# A fitted model's guesses for known or invented materials (not first-principles results)

According to ML-r2SCAN meta-GGA, the Sn2Ge2Se6(010) surface [P2_1/c] (from the bulk band edges) has an ionization energy of 5.26 eV.
According to ML-HSE06 hybrid DFT, the CeNa3AsP2(52-70) surface [P6_3/m] (from the bulk band edges) has an ionization energy of 3.39 eV.
At the ML-r2SCAN meta-GGA level, the (101) surface of Mn2Cu4SnGeS8 [I-42m] (from the bulk band edges) shows an ionization energy of 5.34 eV.
At the ML-r2SCAN meta-GGA level, the GeWO4(010) surface [Pnna] (from the bulk band edges) shows an ionization energy of 5.63 eV.
According to ML-HSE06 hybrid DFT, the IrScO4(10-1) surface [P2_1/c] (from the bulk band edges) has an ionization energy of 6.90 eV.
According to ML-HSE06 hybrid DFT, the VF4(001) surface [P2_1/c] (from the bulk band edges) has an ionization energy of 10.43 eV.
According to ML-r2SCAN meta-GGA, the ZrZnO3(10-17) surface [R-3] (from the bulk band edges) has an ionization energy of 7.19 eV.
According to ML-r2SCAN meta-GGA, the NiCd9Zr12As6O49(113) surface [C2/m] (from the bulk band edges) has an ionization energy of 6.59 eV.
According to ML-HSE06 hybrid DFT, the (10-1) surface of PbCu7W8O32 [P1] (from the bulk band edges) has an ionization energy of 7.79 eV.
At the ML-r²SCAN+rVV10 level, the Zn4RbAsP2(010) surface [P-1] (from the bulk band edges) shows an ionization energy of 3.81 eV.
According to ML-r²SCAN+rVV10, the SrBa4As4(101) surface [Cmce] (from the bulk band edges) has an ionization energy of 2.87 eV.
According to ML-HSE06 hybrid DFT, the Mg3SiO5(001) surface [P4/ncc] (from the bulk band edges) has an ionization energy of 6.64 eV.